Estimated by a model fitted to DFT

monoclinic HfO2, 1NN complex of one Si atom in place of a host Hf atom with the Na interstitial; ML-HSE06; binding energy (positive if they attract) (Si_Hf(-1) + Na_i(+1) → Si_Hf–Na_i(0)) 1.07 eV
4H-SiC (P63mc), Be on Si's site next to vanadium (V, which isn't a vacancy) on Si's site; ML-predicted HSE06 (remark: shallow levels aren't counted); (2−/−) level's depth below the conduction band minimum 1.18 eV
alpha-quartz SiO2 (P3221), Y on the Si sublattice directly beside C occupying one Si site; ML-predicted HSE06; binding energy of the neutral pair 1.52 eV
theta-Al2O3, C_O-Ga_Al pair; estimated HSE06 (remark: shallow levels aren't counted); location of ε(+2/0) above the valence band edge 2.25 eV